Machine-learning estimates, not calculations

the delafossite PtCoO2(0001)/chalcopyrite AgGaTe2(110) interface was studied in surrogate r²SCAN+rVV10 (remark: this method failed a lab check: work of separation), where its ideal work of separation equals 3.06 J m-2.
Pm-3m ScRh3(100) on Pm-3m SrTl(100) was studied in surrogate r²SCAN+rVV10, where its ideal work of separation equals 3.47 J m-2.